Output of a DFT surrogate (not simulated directly):

1. YThAsTe₂(010) slab [P2₁/m]: ML-r2SCAN meta-GGA ionization energy 5.19 eV
2. (100)-oriented Na$_{3}$AlB$_{4}$O$_{9}$ surface [P2$_{1}$/m, No. 11]: ML-r2SCAN meta-GGA ionization energy 5.63 eV
3. (001)-oriented AgAl$_{9}$P$_{4}$Se$_{8}$ surface [C2, No. 5]: ML-r2SCAN meta-GGA ionization energy 5.45 eV
4. (001)-oriented MgV$_{4}$O$_{9}$ surface [P4/n, No. 85]: ML-r2SCAN meta-GGA ionization energy 5.03 eV
5. (201)-oriented SrCaGe surface [Pnma, No. 62]: ML-r2SCAN meta-GGA ionization energy 2.69 eV
6. (10$\bar{1}$0)-oriented Cd$_{2}$Ti$_{3}$O$_{8}$ surface [P6$_{3}$mc, No. 186]: ML-r2SCAN meta-GGA ionization energy 6.98 eV
7. (001)-oriented NaAlOS surface [Cmc2$_{1}$, No. 36]: ML-r2SCAN+rVV10 ionization energy 5.36 eV
8. MnV2Cu3O6 [Ibam], (001) surface: ML-r2SCAN+U ionization energy 4.75 eV
9. (013)-oriented rhodium diselenide surface [Pnma, No. 62]: ML-r2SCAN meta-GGA ionization energy 5.30 eV
10. (11$\bar{1}$)-oriented scandium tantalate surface [P2$_{1}$/c, No. 14]: ML-r2SCAN meta-GGA ionization energy 7.61 eV
11. (111)-oriented AcNbO$_{4}$ surface [P2$_{1}$/c, No. 14]: ML-r2SCAN meta-GGA ionization energy 6.62 eV
12. (100)-oriented LaHI$_{2}$ surface [P2$_{1}$/m, No. 11]: ML-r2SCAN+rVV10 ionization energy 6.60 eV
13. (10$\bar{2}$)-oriented Nb$_{3}$V$_{3}$SnGe$_{6}$Ir$_{6}$ surface [P2$_{1}$/m, No. 11]: ML-r2SCAN+rVV10 ionization energy 4.58 eV
14. (0001)-oriented K$_{3}$InSb$_{2}$O$_{6}$ surface [P$\bar{3}$m1, No. 164]: ML-r2SCAN meta-GGA ionization energy 3.61 eV
15. (2$\bar{1}$$\bar{1}$3)-oriented terbium indate surface [R$\bar{3}$, No. 148]: ML-r2SCAN+U (remark: 4f levels left out) ionization energy 5.71 eV
16. (011)-oriented Ca$_{2}$PaN$_{3}$ surface [Immm, No. 71]: ML-r2SCAN meta-GGA ionization energy 2.70 eV